These calculated values have been blurred a little, so none is exact

[approximate HSE06] alpha-quartz SiO2, sulfur incorporated on the oxygen sublattice adjacent to a silicon-site vacancy (remark: S_O(+2) may not be converged; the host may rearrange around S_O(+2)): complex binding energy (positive = bound) for (S_O–V_Si)^{2+} from S_O^{2+} + V_Si^{0} = 12.68 eV
[approximate HSE06] 2H-MoS2, niobium incorporated on the molybdenum sublattice adjacent to selenium incorporated on the sulfur sublattice: complex binding energy (positive = bound) for neutral pair from neutral constituents = 0.2 eV
[approximate HSE06] beta-Ga2O3 (C2/m), lithium incorporated on the gallium sublattice adjacent to sulfur incorporated on the oxygen sublattice: complex binding energy (positive = bound) for neutral pair from neutral constituents = 2.37 eV
[approximate HSE06] GaN, iron incorporated on the gallium sublattice adjacent to germanium incorporated on the gallium sublattice: complex binding energy (positive = bound) for (Fe_Ga–Ge_Ga)^{1+} from Fe_Ga^{0} + Ge_Ga^{1+} = 0.04 eV
[approximate HSE06] m-HfO2, lutetium incorporated on the hafnium sublattice adjacent to a fluorine interstitial defect (remark: Lu_Hf–F_i(0) can rearrange into a lower defect; the host may rearrange around Lu_Hf–F_i(0); Lu_Hf–F_i can rearrange into a lower defect; the host may rearrange around F_i(0); F_i can rearrange into a lower defect): complex binding energy (positive = bound) for neutral pair from neutral constituents = 0.97 eV
[approximate HSE06] ZrHfO4 (Pc), aluminum incorporated on the zirconium sublattice adjacent to an oxygen-site vacancy, ordered alloy phase (remark: the host may rearrange around Al_Zr(+1)): complex binding energy (positive = bound) for Fermi level at the host's own trapped hole's level = 0.58 eV
[approximate HSE06] GaP, oxygen incorporated on the phosphorus sublattice adjacent to tellurium incorporated on the phosphorus sublattice (remark: the host may rearrange around O_P–Te_P(0)): complex binding energy (positive = bound) for neutral pair from neutral constituents = 1.48 eV
[approximate HSE06] wurtzite AlN (P63mc), O on N's site next to S on N's site: complex binding energy (positive = bound) for neutral pair from neutral constituents = 1.6 eV